Compound	Theory	Remark	Effective metal work function [eV]
Y3Sc on top of a-Al2O3	ML-r2SCAN	a learned potential made the glass; this method failed a lab check	3.41
crystalline Os3ZrC4 on top of a-ZrO2	ML-r2SCAN	a learned potential made the glass; this method failed a lab check	4.21
Tl3In on top of a-Al2O3	ML-r2SCAN	a learned potential made the glass; this method failed a lab check	3.78
Sc3Bi on top of a-HfO2	ML-r2SCAN	a learned potential made the glass; this method failed a lab check	3.27
InIr on amorphous HfO2 with 4.5 O/nm² between them	ML-r2SCAN	a learned potential made the glass; this method failed a lab check	4.93
largely disordered CrHf on top of a-ZrO2	ML-r2SCAN	a learned potential made the glass; this method failed a lab check	3.58
W3Ru on top of a-SiO2	ML-r2SCAN	a learned potential made the glass; this method failed a lab check	4.24
crystalline Zr3Sc on amorphous ZrO2 with 4.5 O/nm² between them	ML-r2SCAN	a learned potential made the glass; this method failed a lab check	3.47
CdW on amorphous ZrO2	ML-r2SCAN	a learned potential made the glass; this method failed a lab check	3.91
crystalline ScZrC2 on top of a-HfSiO4	ML-r2SCAN	a learned potential made the glass; this method failed a lab check	3.84
largely disordered Cu3Al on top of a-ZrO2	ML-r2SCAN	a learned potential made the glass; this method failed a lab check	3.89
PbSi3 on top of a-ZrO2	ML-r2SCAN	a learned potential made the glass; this method failed a lab check	4.08
largely disordered AgPb on amorphous HfSiO4	ML-r2SCAN	a learned potential made the glass; this method failed a lab check	4.18
Y3Ru on top of a-Al2O3	ML-r2SCAN	a learned potential made the glass; this method failed a lab check	3.36
crystalline ScMoC2 on top of a-Al2O3	ML-r2SCAN	a learned potential made the glass; this method failed a lab check	3.97
crystalline WZrN2 on top of a-HfSiO4, with 4.5 interfacial O atoms per nm²	ML-r2SCAN	a learned potential made the glass; this method failed a lab check	4.71
crystalline NbZrN2 on top of a-ZrO2, with 2 interfacial O atoms per nm²	ML-r2SCAN	a learned potential made the glass; this method failed a lab check	3.95
Ni3Mo on amorphous Al2O3 with 2 O/nm² between them	ML-r2SCAN	a learned potential made the glass; this method failed a lab check	4.71
crystalline TaZrC2 on top of a-HfSiO4	ML-r2SCAN	a learned potential made the glass; this method failed a lab check	4.19
Zn3Hf on amorphous Al2O3	ML-r2SCAN	a learned potential made the glass; this method failed a lab check	3.79
Ru3Re on amorphous HfSiO4 with 7 O/nm² between them	ML-r2SCAN	a learned potential made the glass; this method failed a lab check	5.60
Pb3Pt on top of a-ZrO2, with 7 interfacial O atoms per nm²	ML-r2SCAN	a learned potential made the glass; this method failed a lab check	4.93
NiW on top of a-ZrO2	ML-r2SCAN	a learned potential made the glass; this method failed a lab check	4.20
crystalline V3MoC4 on top of a-ZrO2, with 4.5 interfacial O atoms per nm²	ML-r2SCAN	a learned potential made the glass; this method failed a lab check	4.01